Estimates from a network trained on simulations (not calculations):

junction between LaLuO3 and BaTiO3, pseudomorphic on KTaO3(001) by an ML model of a dielectric-dependent hybrid + SOC (remark: this method failed a lab check) => conduction band step from the first layer to the second layer -3.57 eV
La2ScSi2 (Immm, No. 71) by ML-r2SCAN => incompressibility 66 GPa
Ag3Sn(001) on top of Ba2ZnO3(001) by ML-r²SCAN+rVV10 with HSE06 band edges (remark: this method failed a lab check) => n-type Schottky barrier height 1.75 eV
two-layer Ga3B8 by ML-r²SCAN+rVV10 (remark: this method failed a lab check) => ideal work of separation 0.400 J m-2
a-Al0.9Ga0.1O1.5/SiGe stack by ML-r²SCAN with hybrid band edges (remark: a learned potential made the glass; this method failed a lab check) => electron injection barrier 1.73 eV
La21ErO29F8 (I-4m2, No. 119) by ML-r2SCAN => incompressibility 115 GPa
MnCd3Fe9O17 (Pc, No. 7) by ML-HSE06 => high-frequency dielectric constant 5.03
WC (R3m, No. 160), vacancy-mediated C self-diffusion, path: the easiest by ML-r²SCAN on a learned potential's paths => migration energy barrier 3.83 eV
PtSnS (R3, No. 146), temperature: 300 by ML-r2SCAN => mean κ_lat at 300 K with no phonon–isotope scattering (r2SCAN phonon BTE) 12.5 W m⁻¹ K⁻¹
V2Ni3Pd2 (C2/m, No. 12), (31-1) surface by ML-r2SCAN => DFT-r2SCAN adsorption energy of atomic fluorine -1.66 eV
ZnSe2 (P-421m), (201) surface by ML-r2SCAN => surface formation energy 0.29 J m-2
BaBi3O4Cl3 (I4mm) by ML-r²SCAN+rVV10 => conduction-band effective mass 0.33 mₑ
Sb(0001)/TiO2-terminated cubic perovskite-structured BaTiO3(001) by ML-r²SCAN+rVV10 with HSE06 band edges => n-type Schottky barrier height 0.55 eV
ErAu on 6H-SiC(0001) by ML-r²SCAN with HSE06 band edges (remark: this method failed a lab check; 4f levels left out) => n-type Schottky barrier height 1.22 eV
amorphous Si-B-Al-O (cation ratio Si:B:Al = 74:17:9) by ML-r²SCAN with HSE06's shift (remark: a learned potential made the glass; this method failed a lab check) => estimated Tauc bandgap E_g 7.72 eV
Cu2ZnS6 (Pnnm, No. 58) by ML-HSE06 => estimated E_g 0.03 eV